# Approximate values from a learned model for possibly hypothetical materials (not simulated directly)

We ran ML-r2SCAN+rVV10 on monoclinic Ga₂Se₃(010) with a CsCl-type TiRe(100) overlayer (remark: this method failed a lab check) and found that its W_sep is 2.97 J/m^2.

We ran ML-r2SCAN+rVV10 on cubic AuZn(110) with a cubic NiMnSb(100) overlayer (remark: this method failed a lab check) and found that its W_sep is 2.66 J/m^2.